Within ML-r2SCAN+rVV10, single-layer HfSe<sub>2</sub> on an In(101) electrode is found to have an unrelaxed work of adhesion of 0.5 J/m2.
monolayer antimonene on W(100) was studied in ML-r2SCAN+rVV10, where its unrelaxed work of adhesion equals 4.6 J/m2.
Within ML-r2SCAN+rVV10, monolayer WSSe (S side down) on Rh(111) is found to have an unrelaxed work of adhesion of 1.4 J/m2.
Within ML-r2SCAN+rVV10, single-layer WSSe (S side down) on a NiTe<sub>2</sub> electrode is found to have an unrelaxed work of adhesion of 0.3 J/m2.
Within ML-r2SCAN+rVV10, single-layer ZrS<sub>3</sub> on a Ru(11-20) electrode is found to have an unrelaxed work of adhesion of 5.1 J/m2.
Within ML-r2SCAN+rVV10, single-layer WSSe (S side down) on a Zr(0001) electrode is found to have an unrelaxed work of adhesion of 2.7 J/m2.
single-layer PbI<sub>2</sub> on an Ag(100) electrode was studied in ML-r2SCAN+rVV10, where its unrelaxed work of adhesion equals 0.4 J/m2.
Within ML-r2SCAN+rVV10, single-layer WSSe (Se side down) on an Al(100) electrode is found to have an unrelaxed work of adhesion of 0.4 J/m2.
single-layer phosphorene on a TiS<sub>2</sub> electrode was studied in ML-r2SCAN+rVV10, where its unrelaxed work of adhesion equals 0.3 J/m2.
Within ML-r2SCAN+rVV10, monolayer ZrNCl on Zn(0001) is found to have an unrelaxed work of adhesion of 0.3 J/m2.
Within ML-r2SCAN+rVV10, single-layer HfS<sub>2</sub> on a RhTe<sub>2</sub> electrode is found to have an unrelaxed work of adhesion of 0.3 J/m2.
monolayer TiS3 on Au(110) was studied in ML-r2SCAN+rVV10, where its unrelaxed work of adhesion equals 0.8 J/m2.
Within ML-r2SCAN+rVV10, monolayer WSi2N4 on ZrSiS is found to have an unrelaxed work of adhesion of 0.3 J/m2.
monolayer TiS3 on As(0001) was studied in ML-r2SCAN+rVV10, where its unrelaxed work of adhesion equals 0.3 J/m2.
single-layer PbI<sub>2</sub> on a Tl(10-10) electrode was studied in ML-r2SCAN+rVV10, where its unrelaxed work of adhesion equals 0.3 J/m2.
Within ML-r2SCAN+rVV10, monolayer PtSe2 on NbC(100) is found to have an unrelaxed work of adhesion of 1.0 J/m2.
single-layer Bi<sub>2</sub>Se<sub>3</sub> on a Cu(100) electrode was studied in ML-r2SCAN+rVV10, where its unrelaxed work of adhesion equals 1.5 J/m2.
Within ML-r2SCAN+rVV10, single-layer WSi<sub>2</sub>N<sub>4</sub> on an Os(10-10) electrode is found to have an unrelaxed work of adhesion of 0.5 J/m2.
single-layer PdSe<sub>2</sub> on a TiN(110) electrode was studied in ML-r2SCAN+rVV10, where its unrelaxed work of adhesion equals 2.7 J/m2.
monolayer MoSSe (Se side down) on VS2 was studied in ML-r2SCAN+rVV10, where its unrelaxed work of adhesion equals 0.3 J/m2.
Within ML-r2SCAN+rVV10, single-layer MoSi<sub>2</sub>N<sub>4</sub> on a TaC(100) electrode is found to have an unrelaxed work of adhesion of 0.5 J/m2.
single-layer h-BN on an Ag(100) electrode was studied in ML-r2SCAN+rVV10, where its unrelaxed work of adhesion equals 0.4 J/m2.
Within ML-r2SCAN+rVV10, single-layer SnSe on a TiN(110) electrode is found to have an unrelaxed work of adhesion of 3.1 J/m2.
single-layer PtSe<sub>2</sub> on a Tl(0001) electrode was studied in ML-r2SCAN+rVV10, where its unrelaxed work of adhesion equals 0.6 J/m2.